Estimates for ideal, clean interfaces

Compound; Theory; Remark; Work of interfacial separation [J/m²]
orthorhombic TiSi (210)/tetragonal ZrH2 (112) interface; ML-predicted r2SCAN+rVV10; -; 2.4
trirutile Bi2MgO6 (100)/cubic Rb2O (100) interface; ML-predicted r2SCAN+rVV10; -; 1.18
tetragonal Zr3Ge (100)/tetragonal Zr5Te4 (100) interface; ML-predicted r2SCAN+rVV10; -; 1.62
cubic CeO2 (110)/tetragonal BiOI (001) interface; ML-predicted r2SCAN+rVV10; -; 0.32
orthorhombic Ca2SiO4 (100)/1:2 ordered perovskite Ba3MgNb2O9 (11-20) interface; ML-predicted r2SCAN+rVV10; -; 1.19
orthorhombic BaAg2 (011)/L12 HfIr3 (111) interface; ML-predicted r2SCAN+rVV10; -; 2.17
bcc Mo (100)/hexagonal La (0001) interface; ML-predicted r2SCAN+rVV10; -; 3.28
Pm-3m TmTl(111) on P-3m1 SiTe2(0001); ML-predicted r2SCAN+rVV10; -; 1.98
hexagonal Ho (10-11)/CsCl-type TmTl (110) interface; ML-predicted r2SCAN+rVV10; -; 2.09
Pm-3m SrMg(100) on P6/mmm NbAu2(10-11); ML-predicted r2SCAN+rVV10; -; 2.67
β′-TaRu (101)/zinc-blende AlSb (110) interface; ML-predicted r2SCAN+rVV10; this method failed a lab check: work of separation; 2.38
I-4 ZnIn2Te4(100) on P-4m2 InGaSb2(001) [zincblende (100)]; ML-predicted r2SCAN+rVV10; -; 0.75
Fm-3m RbI(110) on P-3m1 MgI2(0001); ML-predicted r2SCAN+rVV10; -; 0.15
bcc Ta (100)/cubic Fe (110) interface; ML-predicted r2SCAN+rVV10; -; 4.5
hexagonal NbAu2 (10-10)/B2 TiRe (100) interface; ML-predicted r2SCAN+rVV10; -; 6.32
rocksaline MgMoN2 (0001)/rhombohedral CuRhO2 (11-20) interface; ML-predicted r2SCAN+rVV10; -; 2.69